Estimates, from a fitted model

Columns: ML-estimated atomic volume [Å³]; ML-estimated Debye θ [K]; ML-estimated CTE [10⁻⁶/K]; ML-estimated shear modulus G [GPa]; ML-estimated melting point [K]
Sn4NiSr: 24.1 220 17 25.4 960
Ta3NaSr4O12: 13.47 402 11 67 2000
Ni2CoTmB2: 10.96 486 10 103 1700
BaH4C4F2: 11.67 280 24 11.1 620
Si4As2H10Pd2NO7 (P-1, no. 2): 12.38 284 18 13.6 630
In4Sn2Ge3Te2Se12: 28.7 172 10 13.4 900
ZnB2H8: 10.37 295 27 6.7 350
LuGe2O2: 15.95 298 13 43.2 1500
Ho2W5S13: 18.99 282 9 44.0 1700
Fe4Pb6Se3O21: 14.29 263 11 26.8 1100
K3EuP2AgC2O7: 16.36 297 18 21.1 1100
InRb3P2: 35.5 170 26 9.3 970
EuNiO2: 12.73 368 12 62 1900
Cu4SiP10: 17.15 454 9 55 1200
Hf3B2Rh5: 13.99 357 8 101 2100
CsGaBr4: 37.4 115 33 5.2 620
MnRb4As2S8: 29.2 179 27 8.8 880
Mn1.97Co1.03TeO6: 11.33 445 10 58 1600
Ag3Ho2KTe5: 29.7 170 17 18.2 1200
Ce2Mo4O11 (C2/c): 12.55 439 9 62 1800
Ce7P12Pt17: 17.44 242 12 52 1600
Sn7Cu2As4I6: 30.3 159 17 14.3 730
B3K: 13.91 650 17 53 1800
RuCo8S8: 14.27 428 11 63 1400